Approximate values from a learned model for possibly hypothetical materials.

With ML-r2SCAN, we obtain for tetragonal In9Fe2Bi (#123) a reflectance at 650 nm of 71.9 %.
Calculations on CaIrInSn (C2/m) with ML-r2SCAN yield a reflectance at 650 nm of 50.2 %.
Calculations on CuGeSnP3 (Cm) with ML-r2SCAN yield a reflectance at 650 nm of 40.6 %.
With ML-r2SCAN, we obtain for tetragonal Ag2IrAu (#123) a reflectance at 650 nm of 68.3 %.
With ML-r2SCAN, we obtain for cubic Y6Sr2OCu (#225) a reflectance at 650 nm of 53.5 %.
With ML-r2SCAN, we obtain for monoclinic Ca4RhIr (#15) a reflectance at 650 nm of 49.9 %.
With ML-r2SCAN, we obtain for monoclinic MgCr2Cu6Au18 (#6) a reflectance at 650 nm of 71.6 %.
With ML-r2SCAN, we obtain for orthorhombic Mg8Pt2Ge (#71) a reflectance at 650 nm of 57.5 %.
Calculations on rhombohedral CsHf4Ti4InO4 (#166) with ML-r2SCAN yield a reflectance at 650 nm of 46.1 %.
With ML-r2SCAN, we obtain for orthorhombic Al10Ni12Ag36Au3 (#62) a reflectance at 650 nm of 66.7 %.
With ML-r²SCAN+rVV10, we obtain for tetragonal BaNiBi2 (#127) a reflectance at 650 nm of 54.3 %.
With ML-r2SCAN, we obtain for orthorhombic HfPd2Au (#59) a reflectance at 650 nm of 46.6 %.
With ML-r²SCAN+rVV10, we obtain for Fe2ZrS3 (P21/m) a reflectance at 650 nm of 35.7 %.
Calculations on hexagonal MnVIr2 (#187) with ML-r2SCAN yield a reflectance at 650 nm of 59.9 %.
Calculations on In4SbTe3 (Pm-3m) with ML-r2SCAN yield a reflectance at 650 nm of 49.4 %.
Calculations on tetragonal MgGa2Ge (#123) with ML-r2SCAN yield a reflectance at 650 nm of 85.0 %.
With ML-r2SCAN, we obtain for Y2RuAl4Ge2 (I4/mmm) a reflectance at 650 nm of 45.2 %.
With ML-r2SCAN, we obtain for monoclinic HfScGa5RuAu6 (#11) a reflectance at 650 nm of 59.8 %.
Calculations on orthorhombic ordered SrCu2Sb0.5P1.5 (#71) with ML-r2SCAN yield a reflectance at 650 nm of 34.4 %.
With ML-r2SCAN, we obtain for TbFe4C (P6/mmm) a reflectance at 650 nm of 55.1 %.
With ML-r2SCAN, we obtain for orthorhombic ZrMnMo14 (#53) a reflectance at 650 nm of 62.4 %.
Calculations on orthorhombic Sc2IrPtZr4 (#38) with ML-r2SCAN yield a reflectance at 650 nm of 56.6 %.
Calculations on tetragonal CrPtPd2 (#123) with ML-r2SCAN yield a reflectance at 650 nm of 67.7 %.
With ML-r2SCAN, we obtain for tetragonal Pt3In2Sn2 (#123) a reflectance at 650 nm of 61.5 %.
Calculations on Sc4Zn (I4/mmm) with ML-r2SCAN yield a reflectance at 650 nm of 48.8 %.
With ML-r2SCAN, we obtain for orthorhombic Y2Sn2Pt6P (#38) a reflectance at 650 nm of 54.0 %.
With ML-r2SCAN, we obtain for cubic Nb2WSb (#216) a reflectance at 650 nm of 56.2 %.
Calculations on MgInGa14 (Amm2) with ML-r2SCAN yield a reflectance at 650 nm of 89.5 %.
With ML-r2SCAN, we obtain for LaPd5P3 (Cmcm) a reflectance at 650 nm of 52.5 %.
Calculations on Ta2TeO5 (I4/mmm) with ML-r2SCAN yield a reflectance at 650 nm of 49.1 %.
With ML-r2SCAN, we obtain for cubic La12Zn3Fe9Pd8 (#216) a reflectance at 650 nm of 56.6 %.
With ML-r2SCAN, we obtain for orthorhombic Ca3Au4Sb4 (#71) a reflectance at 650 nm of 48.2 %.